Surrogate-model predictions

crystal, functional, remark, result
ZnSiAs2(100) [I-42d]/Sr2ZnN2(001) [I4/mmm], surrogate r2SCAN+rVV10, -, interface separation energy 0.6 J/m2
WC(10-10) [P-6m2]/YCu5(11-21) [P6/mmm], surrogate r2SCAN+rVV10, -, interface separation energy 3.9 J/m2
Mo3Si(100) [Pm-3n]/La4Ti3O12(10-14) [R-3], surrogate r2SCAN+rVV10, this method failed a lab check: work of separation, interface separation energy 1.5 J/m2
CuPd(110) on a W5Si3(101) (W5Si3 structure) substrate, surrogate r2SCAN+rVV10, "this method has passed no lab check, and failed one on pairs that react", work of interfacial separation per unit area 3.9 J/m2
P6422 TaSi2(10-10) on P3221 SiO2(01-11), surrogate r2SCAN+rVV10, this method failed a lab check: work of separation, interface separation energy 2.3 J/m2
Mg(0001) on a S-terminated Ti2SC(0001) (211 MAX structure) substrate, surrogate r2SCAN+rVV10, "this method has passed no lab check, and failed one on pairs that react", work of interfacial separation per unit area 1.9 J/m2
InP(100) [F-43m]/RbI(100) [Fm-3m], surrogate r2SCAN+rVV10, -, interface separation energy 0.3 J/m2
Nb3Au(110) [Pm-3n]/Pd2B(101) [Pnnm], surrogate r2SCAN+rVV10, -, interface separation energy 4.1 J/m2
Cu2CdGeTe4(103) [I-42m]/NaRhO2(0001) [R-3m], surrogate r2SCAN+rVV10, -, interface separation energy 0.9 J/m2
Mn2Au(110) [I4/mmm]/CuAu3(111) [Pm-3m], surrogate r2SCAN+rVV10, -, interface separation energy 2.6 J/m2
TiAl3(001) [I4/mmm]/Ag(111) [Fm-3m], surrogate r2SCAN+rVV10, -, interface separation energy 2.5 J/m2
V8N(100) [P42/mnm]/Nd2O2Se(0001) [P-3m1], surrogate r2SCAN+rVV10, this method failed a lab check: work of separation, interface separation energy 2.2 J/m2
Pmc21 ScAlN2(010) [wurtzite (10-10)] on I4/mmm SnF4(001), surrogate r2SCAN+rVV10, -, interface separation energy 1.2 J/m2
SmRh(111) [Pm-3m]/NiMnSb(111) [F-43m], surrogate r2SCAN+rVV10, -, interface separation energy 3.3 J/m2
HfH2(101) [I4/mmm]/TlInTe2(211) [I4/mcm], surrogate r2SCAN+rVV10, this method failed a lab check: work of separation, interface separation energy 1 J/m2
P63/mmc K3Bi(0001) on C2/c SrAl4O7(100), surrogate r2SCAN+rVV10, -, interface separation energy 0.8 J/m2
Ta4N5(001) [I4/m]/Mo(100) [Im-3m], surrogate r2SCAN+rVV10, -, interface separation energy 4.3 J/m2
In(110) [I4/mmm]/CuCrO2(01-12) [R-3m], surrogate r2SCAN+rVV10, this method failed a lab check: work of separation, interface separation energy 0.8 J/m2
Ag(111) on an Y2SiO5(−111) (X2 oxyorthosilicate structure) substrate, surrogate r2SCAN+rVV10, this method failed a lab check: a work of adhesion's change between two substrates, work of interfacial separation per unit area 0.8 J/m2
K(110) on TiO2(101) (anatase structure), surrogate r2SCAN+rVV10, this method failed a lab check: a work of adhesion's change between two substrates, work of interfacial separation per unit area 1.1 J/m2
YB12(111) [Fm-3m]/Ti3O(10-10) [P-31c], surrogate r2SCAN+rVV10, -, interface separation energy 5.3 J/m2
Ca(111) on a Li2CO3(001) (zabuyelite structure) substrate, surrogate r2SCAN+rVV10, this method failed a lab check: a work of adhesion's change between two substrates, work of interfacial separation per unit area 0.5 J/m2
P4/mmm K2PtCl4(201) on Immm K2PtS2(011), surrogate r2SCAN+rVV10, -, interface separation energy 0.3 J/m2
Cu2SnTe3(121) [Imm2]/CuAu3(111) [Pm-3m], surrogate r2SCAN+rVV10, -, interface separation energy 1.2 J/m2